{"compound": "YCr2ZrO6", "space_group": "P2_1", "method": "ML-r²SCAN", "ΔE to next CB (same spin) [eV]": 0.09}
{"compound": "NbMg", "space_group": "P4/mmm", "method": "ML-r²SCAN", "ρ0λ along the best axis [×10⁻¹⁶ Ω m²]": 9.8}
{"compound": "P2/c ScTaO4(010) on F-43m GaAs(110)", "method": "ML-r2SCAN+rVV10 with HSE06 band edges", "CBO (ScTaO4 − GaAs) [eV]": 0.81}
{"compound": "Y4Hf5N10", "space_group": "Cm", "method": "ML-r²SCAN", "solar-weighted absorptance of an optically thick sample [%]": 63.1}
{"compound": "Zn3MgS4", "space_group": "I-42m", "system": "Zn on S's site", "method": "ML-DD-RSH-CAM", "remark": "further charges may be stable", "(0/-1) CTL below the CBM [eV]": 0.70}
{"compound": "ZrTi3Al4W", "space_group": "I4/mmm", "method": "ML-r²SCAN", "LSPR quality factor −ε′/ε″ (λ = 633 nm)": 0.05}
{"compound": "AuBr3", "space_group": "C2/c", "method": "ML-r2SCAN+rVV10 shifted to the HSE06 gap", "E_onset (direct absorption, α = 1/μm) [eV]": 1.84}
{"compound": "LaBa2Zr", "space_group": "R3m", "method": "ML-r²SCAN", "volume-normalized absorption cross section of a small nanosphere in water (400–700 nm) [μm²/μm³]": 24.1}